Learned estimates of DFT results for known or invented materials (not calculations).

Q: What does ML-r2SCAN with HSE06 band edges give for B vacancy in SrBi2B4O10 (P21/c) (in the growth that favours it most) (remark: further charges may be stable)?
A: The midgap formation energy is 2.7 eV.

Q: What does ML-r2SCAN meta-GGA give for Ba3As7SO4F37 (No. 4)?
A: The estimated bandgap is 4.1 eV.

Q: What does ML-r2SCAN meta-GGA give for ScMn3Al7Ga7Pt (No. 1)?
A: The bulk modulus B is 91 GPa.

Task: estimate the ML-r2SCAN meta-GGA result for Tl2UWGa2O12 (No. 2).
Answer: isotope-pure κph at T = 300 K, averaged over directions (BTE, r2SCAN) 2.7 W/m-K

Q: What does ML-r2SCAN+rVV10 give for Cs6Sr11CaSb7P3 (No. 99)?
A: The mh* is 1.4 m_e.

Q: What does ML-r2SCAN+rVV10 give for a (110)-oriented InGa3As4 surface (No. 121) (from the bulk band edges)?
A: The ionization energy is 5.1 eV.

Q: What does ML-HSE06 + spin-orbit coupling give for the ZnSe/ZnS0.5Se0.125Te0.375 heterojunction, pseudomorphic on GaAs(001) (remark: this method failed a lab check)?
A: The VBM of the first layer relative to the second layer is -0.4 eV.

Task: estimate the ML-r2SCAN with HSE06 band edges result for N on O's site in Al2SiO5 (P-1) (remark: further charges may be stable).
Answer: E(0/-) - E_VBM 3.2 eV

Q: What does ML-r2SCAN with HSE06's shift give for amorphous Nb92Zr8 oxide (remark: a learned potential made the glass; this method failed a lab check)?
A: The estimated Tauc gap energy ET is 4.2 eV.

Task: estimate the ML-r2SCAN+rVV10 result for RbNa3Cd2Br2Cl6 (No. 11).
Answer: effective mass of electrons 0.5 m_e

Task: estimate the ML-r2SCAN+rVV10 with HSE06 band edges result for a vacant S site in MgZnS2 (No. 2) (under the most favorable growth conditions for the defect) (remark: further charges may be stable).
Answer: midgap formation energy 2.1 eV

Q: What does ML-r2SCAN with HSE06 band edges give for antisite Mn on the Sn sublattice in Mn2Sn2O5 (No. 7) (remark: further charges may be stable)?
A: The E(+/0) - E_VBM is 0.7 eV.

Q: What does ML-r2SCAN with HSE06 band edges give for the HfRh–β-Ga2O3(100) interface (remark: this method failed a lab check)?
A: The n-type SBH is 0.1 eV.

Task: estimate the ML model of a dielectric-dependent hybrid + spin-orbit coupling result for the β-Al0.5In0.25Ga1.25O3/β-Ga1.25Al0.75O3 heterojunction, pseudomorphic on β-In0.5Ga1.5O3(010) (remark: this method failed a lab check).
Answer: VBM of the first layer relative to the second layer 0.1 eV

Task: estimate the ML-r2SCAN+U+rVV10 result for KTl2CaCl6 (P21).
Answer: effective mass of electrons 8 m_e

Task: estimate the ML-r2SCAN+rVV10 result for 1L-SnSe/Cu3Au(111).
Answer: work of adhesion W_adh for rigid separation 1.0 J/m^2